About these data: all values are estimated by a machine-learned model of the named method and are neither calculated nor measured. Some random noise has been added.

Method: ML-estimated HSE06; property: pair binding energy (energy of the isolated neutral defects minus that of the neutral pair); structure: Ge containing one Mn atom in an interstitial position and the B-on-Ge substitution as nearest neighbours; value: about 1.64 eV.
In the case of a pair of adjacent defects in silicon comprising an interstitial W atom and Ba occupying one Si site, the binding energy (neutral pair relative to its separate neutral parts, positive if bound) from ML-estimated HSE06 is 2.4 eV.
With the ML-estimated HSE06 functional, the binding energy for the 1NN complex of Au occupying one Ge site with interstitial Li in SiGe, ordered as zinc blende (the real alloy is random) (remark: all defects neutral) works out to 1.5 eV.
[ML-estimated HSE06] The pair stabilization energy (energy saved by combining two neutral defects into a neutral complex) for a pair of adjacent defects in SiGe, ordered as zinc blende (the real alloy is random) comprising Bi substituting for Si and Ta substituting for Si is about 0.22 eV.
ML-estimated HSE06 puts the neutral-state binding energy for P on the Ge sublattice paired with an extra Ti atom between lattice sites at nearest-neighbour distance in germanium at about 0.77 eV.
Property: interstitial trapping energy (energy before capture minus energy after, neutral charge states throughout); system: the Zr_i defect bound to a dopant-vacancy complex of composition BiV in Ge; ML-estimated HSE06 value: 2.9 eV.
Checked the ML-estimated HSE06 neutral complex binding energy for one Nb atom in place of a host Ge atom next to interstitial Co in Ge and got 1.0 eV.
Estimated neutral-state binding energy for interstitial Al and an extra Sc atom between lattice sites on neighbouring sites in Si (Fd-3m) (ML-estimated HSE06): 0.9 eV.
With the ML-estimated HSE06 functional, the trap binding energy (last interstitial only, all species neutral, positive if trapped) for an extra B atom between lattice sites bound to a vacancy whose nearest neighbours include three B in Ge works out to 4.4 eV.
The ML-estimated HSE06 result for the trap binding energy (last interstitial only, all species neutral, positive if trapped) of the defect in silicon made by adding the Mn interstitial to a vacancy decorated with one C on adjacent substitutional sites is about 4.1 eV.
The ML-estimated HSE06 number for the neutral-pair binding energy (positive when the pair is more stable than its separate neutral parts) of the Al interstitial with the Mn-on-Si substitution as its nearest neighbour in SiGe, ordered as zinc blende (the real alloy is random) is 2.73 eV.
For the first-neighbour pair formed by interstitial F and a single In atom replacing Si in SiGe, ordered as zinc blende (the real alloy is random) (remark: all defects neutral), the pairwise binding energy expected from ML-estimated HSE06 is 0.79 eV.
Evaluating the defect-pair binding energy for an extra vanadium atom between lattice sites in the first coordination shell of a substitutional Cd atom in Si (Fd-3m) (remark: all defects neutral) with ML-estimated HSE06 gives 2.0 eV.
The entry for silicon with Cr occupying one Si site sitting right next to the Be_Si substitutional defect records the ML-estimated HSE06 neutral complex binding energy as 0.9 eV.
As for the complex formed when the vanadium interstitial joins a cluster of four Zn substituted next to a vacancy in germanium (remark: all defects neutral), the incremental interstitial binding energy with ML-estimated HSE06 comes out at about 2.2 eV.
Modelling the nearest-neighbour configuration of Pd at an interstitial site and one Ni atom in place of a host Si atom in SiGe with ML-estimated HSE06, one finds that the neutral complex binding energy is about 1.5 eV.
With the ML-estimated HSE06 functional, the binding energy (cost of moving the two defects far apart, all species neutral) for the first-neighbour pair formed by Sr substituting for Ge and an extra Ni atom between lattice sites in SiGe works out to 2.12 eV.
